Surrogate-model predictions

compound, functional, remark, result
Tl(0001) on Al2O3(0001) (corundum structure), ML-estimated r2SCAN+rVV10, this method failed a lab check: a work of adhesion's change between two substrates, work of interfacial separation per unit area 0.64 J/m^2
Ti3AlN(110) [Pm-3m] on top of Ag2F(01-11) [P-3m1], ML-estimated r2SCAN+rVV10, -, interface separation energy 3.68 J/m^2
Mg(10-10) [P63/mmc] on top of PtSi(101) [Pnma], ML-estimated r2SCAN+rVV10, -, interface separation energy 2.61 J/m^2
TiGe2(001) [Fddd] on top of SiTe2(10-10) [P-3m1], ML-estimated r2SCAN+rVV10, -, interface separation energy 1.23 J/m^2
TaB(010) [Cmcm] on top of HfB12(100) [Fm-3m], ML-estimated r2SCAN+rVV10, -, interface separation energy 5.06 J/m^2
V(110) [Im-3m] on top of VTc(110) [Pm-3m], ML-estimated r2SCAN+rVV10, -, interface separation energy 6.49 J/m^2
Bi2GeTe4(0001) [R-3m] on top of MoSe2(0001) [P63/mmc], ML-estimated r2SCAN+rVV10, -, interface separation energy 0.25 J/m^2
PrPt2(110) [Fd-3m] on top of Ge(110) [Fd-3m], ML-estimated r2SCAN+rVV10, this method failed a lab check: work of separation, interface separation energy 2.62 J/m^2
BaPd(010) [Cmcm] on top of PtSe2(0001) [P-3m1], ML-estimated r2SCAN+rVV10, -, interface separation energy 1.04 J/m^2
HfIr3(110) [Pm-3m] on top of Ti2N(111) [P42/mnm], ML-estimated r2SCAN+rVV10, -, interface separation energy 5.79 J/m^2
NbIr(101) [P4/mmm] on top of Ag3AsS4(010) [Pmn21], ML-estimated r2SCAN+rVV10, this method failed a lab check: work of separation, interface separation energy 2.55 J/m^2
LaPb3(111) [Pm-3m] on top of RbYS2(0001) [R-3m], ML-estimated r2SCAN+rVV10, this method failed a lab check: work of separation, interface separation energy 0.24 J/m^2